According to an ML model of the study of adsorption in HSE06 (starting from r2SCAN's structures), the (011) surface of Zr3Nb2MoB4 (Amm2) has a HSE06 adsorption energy of CO of -3.2 eV.
At the ML-HSEsol level, Ag$_{4}$ZrS$_{4}$ (I$\bar{4}$2m, no. 121) shows an ε(0) of 8.
According to ML-r2SCAN+rVV10 with HSE06 band edges, an In(101) coating on LiCl(001) has an n-type Schottky barrier height of 3.6 eV.
According to ML-r2SCAN+rVV10 with HSE06 band edges, Er on Cd's site in CdSnP2 (I-42d) (remark: further charges may be stable; 4f levels left out) has a transition level ε(+/0) measured from the VBM of 1.2 eV.
At the ML-r2SCAN with HSE06's shift level, amorphous SbSe (atomic ratio Sb:Se = 14:86) (remark: a learned potential made the glass; this method failed a lab check) shows a predicted Tauc optical gap of 1.3 eV.
At the ML-r2SCAN+rVV10 with HSE06 band edges level, the Hf(0001)–1L MoSSe (Se side down) interface (remark: this method failed a lab check) shows an n-type Schottky barrier height of 0.8 eV.
At the ML-r2SCAN with HSE06 band edges level, Ge(100) covered by Ag$_{3}$In (remark: this method failed a lab check) shows an n-type Schottky barrier height of 0.7 eV.
At the ML-r2SCAN level, CsLiO (P2$_{1}$/c, no. 14) shows a high-frequency dielectric constant ε$_{∞}$ (r2SCAN) of 3.4.
According to ML-r2SCAN, the (100) surface of Ba2NiUO6 (I4/m) has a γ$_{surf}$ of 1.0 J/m^2.
At the ML-r2SCAN+rVV10 with HSE06 band edges level, a Ni(111) coating on PbF$_{2}$(111) shows an n-type Schottky barrier height of 2.4 eV.
At the ML-r2SCAN level, Co$_{4}$Pt (Imma, no. 74) shows an intraband plasma frequency of 5.8 eV.
According to ML-r2SCAN+rVV10, bilayer PS (remark: this method failed a lab check) has a work of separation W$_{sep}$ of 0.24 J/m^2.
At the ML-r2SCAN+rVV10 with HSE06 band edges level, a Pb(111) coating on Sr-terminated SrHfO$_{3}$(010) shows an n-type Schottky barrier height of 2.8 eV.
According to an ML model of a learned potential, amorphous GeSiAsS (atomic ratio Ge:Si:As:S = 9:50:11:30) has a mass density of 3.0 g cm⁻³.
At the ML-HSE06 level, the SrNi$_{4}$O$_{8}$(01$\bar{1}$2) surface (R$\bar{3}$m, no. 166) (from the bulk band edges) shows an ionization energy of 6.6 eV.
According to ML-r2SCAN+rVV10, a Sb(0001) coating on CaMoO$_{4}$(001) (remark: this method failed a lab check) has a W$_{sep}$ of 0.3 J/m^2.
According to ML-r2SCAN, the (001) face of Ca$_{2}$O(SO$_{4}$) (C2/m, no. 12) (from the bulk band edges) has an ionization energy of 6.4 eV.
According to ML-r2SCAN+rVV10, the Mg(0001)–1L WSSe (S side down) interface has an unrelaxed work of separation W$_{sep}$ of 0.5 J/m^2.
According to ML-RPBE, the Zr$_{3}$Pd(20$\bar{2}$1) surface (P6$_{3}$/mmc, no. 194) has a DFT (RPBE) adsorption energy for Cl* of -2.7 eV.
According to ML-DD-r2SCANH with spin-orbit coupling, Ca$_{2}$Ta$_{4}$Zn$_{2}$CrN$_{11}$ (C2/m, no. 12) has a predicted VBM–CBM gap of 0.9 eV.
At the ML-r2SCAN with HSE06 band edges level, N on H's site in C8H11N5 (P-1) (remark: further charges may be stable) shows an acceptor ionization energy (0/-) of 3.9 eV.
According to an ML model of a dielectric-dependent hybrid + spin-orbit coupling, the junction between Pb$_{0.5}$Ba$_{0.5}$HfO$_{3}$ and KTaO$_{3}$, (001) orientation, at the in-plane lattice constant of PbSnO$_{3}$ (remark: this method failed a lab check) has a valence band offset of Ba$_{0.5}$Pb$_{0.5}$HfO$_{3}$ with respect to KTaO$_{3}$ of 0.5 eV.
At the ML-r2SCAN with HSE06 band edges level, As on Se's site in Ag3PSe4 (Pmn21) (remark: further charges may be stable) shows an acceptor ionization energy (0/-) of 0.6 eV.
According to ML-HSE06, on the structure from r2SCAN+rVV10, ZrO(SeO3) (P212121) has an optical dielectric constant ε$_{∞}$ calculated with HSE06 of 3.5.